Ge–Si$_{0.40625}$Ge$_{0.59375}$ heterointerface, coherently strained to (001)-oriented Si$_{0.4375}$Ge$_{0.5625}$ by ML-HSE06 + SOC (remark: this method failed a lab check) → ΔE$_{v}$ (first layer relative to the second layer) 0.43 eV
C8H21NO4S [P-1], at 300 K by ML-r2SCAN → isotope-pure lattice thermal conductivity (LTC) 1.45 W/(m·K)
CuSc$_{5}$LuClO$_{9}$ [#4] by ML-r2SCAN → bulk modulus 128 GPa
VH$_{2}$(111) (Fm$\bar{3}$m)/NaInSe$_{2}$(11$\bar{2}$0) (R$\bar{3}$m) by ML-r2SCAN+rVV10 (remark: this method failed a lab check) → work of separation 0.58 J m⁻²
R-3m KPrTe2(10-14) on Pna21 BeSiN2(010) by ML-r2SCAN+rVV10 with HSE06 band edges (remark: 4f levels left out) → ΔE$_{v}$ (film relative to the substrate) 2.08 eV
Dy5Ge3Os [P63/mcm], (10-10) surface by ML-r2SCAN → surface energy γ 1.18 J m⁻²
Fe$_{2}$CuCsSe$_{4}$ [#37], Cu–Cs antisite pair, charge: 0 by ML-r2SCAN+rVV10 → site-exchange energy for two neighboring atoms 2.51 eV
Sn$_{6}$Pd$_{4}$Y [#121] by ML-r2SCAN → predicted band-gap energy 0.00 eV
Ru in the Pd matrix (T = 650 K) by ML-r2SCAN → grain-boundary segregation free energy ΔG$_{seg}$ -0.16 eV
TaP(103) (I4$_{1}$md) contact to LaLuO$_{3}$(100) (Pnma) by ML-r2SCAN+rVV10 with HSE06 band edges (remark: this method failed a lab check) → barrier height Φ$_{Bn}$ 3.14 eV
MoO$_{2}$(100) (P4$_{2}$/mnm) contact to TeO$_{3}$(11$\bar{2}$0) (R$\bar{3}$c) by ML-r2SCAN+rVV10 with HSE06 band edges (remark: this method failed a lab check) → barrier height Φ$_{Bn}$ -0.03 eV
TiAmO$_{3}$Cl [#12], V$_{Cl}$ center by ML-HSE06 (remark: further charges may be stable) → ε(+/0) − E$_{v}$ 2.09 eV
In$_{3}$Ti$_{2}$Hf$_{2}$Lu$_{2}$N$_{3}$ [#36], (001)-oriented surface by ML-r2SCAN → surface energy γ 1.43 J m⁻²
Zn3Rh2GeO8 [C2/m], (40-1) surface by ML-r2SCAN → ionization energy 5.04 eV
Pm-3m ZrRh3(110) on Fd-3m HfMo2(111) by ML-r2SCAN+rVV10 (remark: this method failed a lab check) → work of separation 5.95 J m⁻²
Sr2Te [R-3m] by ML-HSE06 → predicted band-gap energy 0.00 eV